Neural-network predictions for real and hypothetical materials (not simulated directly).

Within ML-DFT-r2SCAN, TlV/a-Al<sub>2</sub>O<sub>3</sub>, with 2 O/nm² at the interface (remark: a learned potential made the glass) is found to have an unrelaxed work of separation of 1.08 J/m2.